Estimates for ideal, clean interfaces

ML-estimated r2SCAN+rVV10 run on pyrochlore-type La2Zr2O7(110) on top of monoclinic PbTi3O7(100) finished: ideal work of separation = 1.35 J/m2
ML-estimated r2SCAN+rVV10 run on trigonal SnSe2(0001) on top of cubic Li2Te(111) finished: ideal work of separation = 0.35 J/m2
ML-estimated r2SCAN+rVV10 run on I4/mmm In(001) on F-43m InP(100) (remark: this method failed a lab check: work of separation) finished: ideal work of separation = 1.21 J/m2
ML-estimated r2SCAN+rVV10 run on P63/mcm Zr5Al3C(10-10) on Fm-3m PbF2(110) (remark: this method failed a lab check: work of separation) finished: ideal work of separation = 1.55 J/m2
ML-estimated r2SCAN+rVV10 run on rhombohedral Zr3O(10-11) on top of tetragonal ZrH2(101) finished: ideal work of separation = 2.37 J/m2
ML-estimated r2SCAN+rVV10 run on AgMg(110)/NbB(010) (remark: this method has passed no lab check, and failed one on pairs that react) finished: ideal work of separation = 2.61 J/m2
ML-estimated r2SCAN+rVV10 run on orthorhombic NiGe(101) on top of cubic YSe(100) finished: ideal work of separation = 1.95 J/m2
ML-estimated r2SCAN+rVV10 run on FeB-type TiB(001) on top of hexagonal NbN(10-12) finished: ideal work of separation = 6.2 J/m2